Machine-learning estimates for real and hypothetical materials

With ML-DFT (r2SCAN), we obtain for MnSi3Co2 (P4/mmm) a LSPR quality factor −ε′/ε″ (λ = 633 nm) of 0.01.

With ML-r²SCAN shifted to the HSE06 gap, we obtain for monoclinic Sc<sub>2</sub>Ba<sub>3</sub>N<sub>4</sub> (No. 15) a threshold energy for direct absorption of 10 per micrometer of 2.95 eV.

With ML-r²SCAN+U, we obtain for Mn2VO6 (P42/mnm) an absorption cross section per particle volume (C<sub>abs</sub>/V) for a small sphere immersed in water, 700 to 1350 nm of 3.63 μm²/μm³.

Calculations on hexagonal SnAg<sub>3</sub>YCa<sub>3</sub>S<sub>9</sub> (No. 194) with ML-r²SCAN+rVV10 yield an absorptive part of the interband relative permittivity at 1.25 eV of 1.67.